At the ML-DFT (r2SCAN) level, a (101)-oriented Y3Co2Ga surface (No. 123) shows an E_vac − E_F of 3.22 eV. According to ML-r2SCAN+rVV10, amorphous Si97Ca3 oxide (remark: a learned potential made the glass) has a gravimetric density of 2.24 g/cm3. At the ML-DFT (r2SCAN) level, Gd2In2Ga (No. 12) shows a formation energy per atom of -0.59 eV atom⁻¹. At the ML-DFT (r2SCAN) level, a dilute Bi solute in fcc Cs shows a solution energy referenced to the solute's elemental chemical potential of -0.43 eV. According to ML-r2SCAN with HSE06's shift, amorphous Ti–La–O (25.5 at.% Ti, 9.4 at.% La and 65.1 at.% O) (remark: a learned potential made the glass; this method failed a lab check) has an estimated Tauc gap energy E_T of 4.24 eV. According to ML-HSE06+SOC, GaP0.5Sb0.5/In0.6875Al0.3125As0.5625Sb0.4375 on AlP(001) (remark: this method failed a lab check) has a valence band offset ΔE_v (positive if lower in In0.6875Al0.3125As0.5625Sb0.4375) of -0.27 eV. According to ML-r2SCAN+rVV10 with HSE06 band edges, the TiAl (101)/In2O3 (11−20) (corundum structure) interface has an n-SBH of -0.74 eV. At the ML-DFT (r2SCAN) level, BaCrNiAs2 (No. 193) shows an estimated energy gap of 0.00 eV.